Machine-learning estimates, not calculations

| Crystal | Space group | System | Method | Result |
|---|---|---|---|---|
| 4H-SiC | P63mc | nearest-neighbour pair of Sc occupying one C site and Si on the C sublattice | estimated HSE06 | binding energy at E_F = the conduction band's bottom -0.03 eV |
| hafnon, HfSiO4 | - | Cu substituting for Hf adjacent to one Cu atom in place of a host Si atom | ML-HSE06 | binding energy for E_F pinned at mid-gap -0.59 eV |
| silicon | - | Te_Si substitutional defect and O at a site normally held by Si on neighbouring sites | ML-HSE06 | neutral binding energy 2.56 eV |
| monoclinic HfO2 | P21/c | one C atom in place of a host Hf atom and the Si-on-Hf substitution side by side | ML-HSE06 | binding energy (positive if they attract) (C_Hf(-2) + Si_Hf(0) → C_Hf–Si_Hf(-2)) 1.14 eV |
| zinc-blende GaAs | - | Mn on Ga's site next to S on As's site | estimated HSE06 | binding energy associated with Mn_Ga(0) + S_As(+1) → Mn_Ga–S_As(+1) 0.37 eV |
| zinc-blende CdTe | F-43m | In_Cd-Se_Te complex | ML-HSE06 | fixed-charge binding energy for In_Cd(+1) + Se_Te(0) → In_Cd–Se_Te(+1) 0.09 eV |
| germanium | - | extra C atom between lattice sites as a nearest neighbour of As occupying one Ge site | estimated HSE06 | pair binding energy for a Fermi level at the conduction band's bottom 0.76 eV |
| sapphire (Al2O3) | - | C at an O site paired with a Se atom occupying an O site | estimated HSE06 | binding energy with pair and constituents neutral 1.3 eV |
| low quartz (SiO2) | - | Cu_i interstitial paired with an extra, interstitial Fe atom | surrogate HSE06 | binding energy (attraction positive) for Cu_i(+1) + Fe_i(0) → Cu_i–Fe_i(+1) 0.5 eV |
| wurtzite GaN | - | vacancy left by a missing Ga atom paired with the V_Ga defect at nearest-neighbour distance | ML-HSE06 | complex binding energy, v_Ga(0) + v_Ga(0) → v_Ga–v_Ga(0) 1.22 eV |
| MgO | Fm-3m | first-neighbour pair formed by Sn on the Mg sublattice and the Mg vacancy | ML-HSE06 | binding energy (positive if they attract) (Sn_Mg(+2) + v_Mg(-1) → Sn_Mg–v_Mg(+1)) 1.33 eV |
| rutile TiO2 | P42/mnm | Be on Ti's site next to Si on O's site | ML-estimated HSE06 | binding energy at E_F = the host's own trapped hole's level 2.27 eV |
| wurtzite BeO | P63mc | nearest-neighbor pair of a Lu atom occupying a Be site and substitutional Fe on the Be sublattice | ML-estimated HSE06 | binding energy at E_F = the conduction band's bottom 0.65 eV |
| β-Si3N4 | - | single Fe interstitial and the Ge_Si substitutional defect side by side | surrogate HSE06 | binding energy (positive if they attract) (Fermi level at mid-gap) 0.14 eV |
| monoclinic ZrO2 | - | complex of Ti occupying one Zr site and C at a site normally held by Zr at nearest-neighbour separation | ML-predicted HSE06 | complex binding energy for total charge 0 0.51 eV |
| zinc-blende AlAs | - | As_Al-N_As complex | ML-HSE06 | binding energy (positive if they attract) (As_Al(+2) + N_As(0) → As_Al–N_As(+2)) -0.37 eV |